Machine-learning estimates, not calculations

When C on Ga's site next to Ca on Ga's site in wurtzite GaN is calculated with ML-estimated HSE06, the equilibrium binding energy at mid-gap is 1.17 eV.

We ran ML-HSE06 on the Hf_B-Ta_B complex in cubic BAs (F-43m) and found that its binding energy for Hf_B(+1) + Ta_B(0) → Hf_B–Ta_B(+1) is 0.26 eV.

When As on the Hf site next to an extra, interstitial Be atom in HfZrO4 (Pc) (an ordered alloy) is calculated with ML-predicted HSE06, the binding energy of the neutral pair is 2.42 eV.

We ran estimated HSE06 on a nearest-neighbor pair of an O_i interstitial and C in place of one La atom in hexagonal La2O3 and found that its pair binding energy for a Fermi level at the conduction band's bottom is -0.59 eV.

We ran surrogate HSE06 on Li on Si's site next to Nb on Si's site in α-quartz SiO2 and found that its binding energy (positive if they attract) (Fermi level at the valence band's top) is 0.47 eV.

When interstitial C next to interstitial Fe in bixbyite In2O3 is calculated with ML-HSE06, the binding energy (positive if they attract) (C_i(+1) + Fe_i(+1) → C_i–Fe_i(+2)) is 0.6 eV.

When a complex of indium at a hafnium site and substitutional titanium on the hafnium sublattice in polar orthorhombic HfO2 is calculated with estimated HSE06, the energy released by the reaction In_Hf(0) + Ti_Hf(+1) → In_Hf–Ti_Hf(+1) is 0.32 eV.

When a N_i interstitial beside a chlorine interstitial in HfSiO4 (I41/amd) is calculated with ML-estimated HSE06, the binding energy of the -2 complex is 0.57 eV.

We ran ML-HSE06 on a V_In vacancy beside Ag in place of one Zn atom in InGaZnO4 (P2/m) (an ordered alloy) and found that its fixed-charge binding energy (q = 0) is 0.81 eV.

When the B_Ge-N_i complex in diamond-cubic Ge is calculated with estimated HSE06, the binding energy when E_F lies at the valence band's top is 1.07 eV.

When a complex of one Re atom in place of a host Si atom and one P atom in place of a host C atom at nearest-neighbour separation in 4H-SiC (P63mc) is calculated with estimated HSE06, the binding energy associated with P_C(+1) + Re_Si(-1) → P_C–Re_Si(0) is 1.09 eV.

When a complex of substitutional Al on the B site and the O_i defect at nearest-neighbour separation in BN (F-43m) is calculated with ML-estimated HSE06, the reaction energy gain for Al_B(0) + O_i(0) → Al_B–O_i(0) is 0.23 eV.

We ran ML-estimated HSE06 on a complex of Ag occupying one Zr site and Si substituting for O at nearest-neighbour separation in monoclinic ZrO2 and found that its binding energy of the pair in charge state +5 is 3.41 eV.

We ran ML-predicted HSE06 on a complex of H at an interstitial site and the S_O substitutional defect at nearest-neighbour separation in wurtzite BeO (P63mc) and found that its binding energy (attraction positive) for S_O(0) + H_i(-1) → S_O–H_i(-1) is 0.43 eV.

We ran ML-predicted HSE06 on Be at an interstitial site immediately neighbouring substitutional Te on the As site in zinc-blende GaAs and found that its binding energy (Fermi level at the valence band's top) is -0.81 eV.

We ran ML-HSE06 on Pt on Si's site next to interstitial Si in silicon and found that its reaction energy gain for Pt_Si(0) + Si_i(+1) → Pt_Si–Si_i(+1) is 2.32 eV.